Crystal; Symmetry; Functional; Remark; Predicted energy gap [eV]
Gd2WO6; I41/a; ML-HSE06; -; 4.8
BaUSi2O8; Cmcm; ML-HSE06; -; 4.3
YbI3; Cmcm; ML-HSE06; -; 1.0
CaMg3Si2; C2/m; ML-HSE06; -; 0.0
KTlCdBr4; P21/m; ML-HSE06; -; 4.3
Hf3Ti2Ni5Se10; C2/m; ML-HSE06; -; 0.1
LiGaCl4 (lithium tetrachlorogallate); P21/c; ML-HSE06; -; 6.0
Sn3H5N7O7; Pc; ML-HSE06; -; 3.8
Sr2PrNbO6; C2/m; ML-HSE06; 4f levels left out; 4.7
MnPt15Bi16O56; R-3m; ML-HSE06; -; 2.2
Y2IrCu; I4/mcm; ML-HSE06; -; 0.0
Li2ReH5; Pmn21; ML-HSE06; -; 1.4
LiHgGaF6; P-31c; ML-DD-r2SCANH with spin-orbit coupling; -; 7.5
Na2ThHg3P10; P-3m1; an ML model of an optimally tuned hybrid with spin-orbit coupling; -; 1.4
RbCoSe3; P21/c; ML-HSE06; -; 1.5
Li2CdSnTe4; I-4; ML-HSE06; -; 1.9
Al3AsS6; P-1; ML-DD-r2SCANH with spin-orbit coupling; -; 3.1
CuMgBeAlS4; P21/c; ML-HSE06; -; 3.8
CuSe; P4/nmm; ML-HSE06; -; 0.0
Gd4Te3Se4; C2/m; ML-HSE06; -; 2.0
RbRhUAs3; P-1; ML-HSE06; -; 0.0
Sr4Cu2SnRuN2; P-3m1; ML-HSE06; -; 0.0
Ra6ZrS8; Fm-3m; ML-HSE06; -; 3.1
Bi3CuO6; Cmc21; ML-HSE06; -; 1.0
Th2HfS6; R-3; ML-HSE06; -; 2.9
Sr2MgReN15; I-42m; ML-HSE06; -; 3.1
Gd2UO6; P321; ML-HSE06; -; 3.7
β-zinc tetraborate; -; ML-HSE06; -; 7.7
Ra2CaWS6; Fm-3m; ML-GW (G0W0@r2SCAN); -; 1.4
Zn15TiSi16O48; Cmm2; ML-PBE0; -; 2.7
PbHf2O5; Cmmm; ML-GW (G0W0@r2SCAN); -; 3.6
C2H8Cl3CdN; P21/c; ML-HSE06; -; 5.4